Surrogate-model predictions

| Crystal | Case | Method | Binding energy evaluated at the conduction band's bottom [eV] |
|---|---|---|---|
| polar orthorhombic HfO2 | nearest-neighbor pair of substitutional W on the Hf sublattice and Ti replacing a Hf atom | ML-estimated HSE06 | -1.3 |